The following values are all machine-learning estimates of the named functional's results, rather than calculations or measurements. Some random noise has been added.

In ML-predicted r2SCAN, the solute segregation energy (energy with the dopant at its preferred interface site less that with it in the semiconductor) associated with Cu at an interstitial site sitting between the PtGe2 film and the Si(110) surface (remark: an idealized interface) is -1.4 eV.
The entry for the Tm/SiGe(001) heterointerface hosting one N atom in place of a host Si atom (remark: an idealized interface) records the ML-predicted r2SCAN interfacial dopant segregation energy as -3.3 eV.
For a single Ag interstitial in the interfacial region of ErSi/Si(110) (remark: an idealized interface), the ML-predicted r2SCAN bulk-to-interface transfer energy (dopant energy at the best interface site minus that in the semiconductor) is -1.11 eV.
For an interface between Be and Si(110) containing Pt at an interstitial site (remark: an idealized interface), the interfacial segregation energy (energy at the preferred interface site, taking the semiconductor interior as zero) at the ML-predicted r2SCAN level of theory is -3.1 eV.
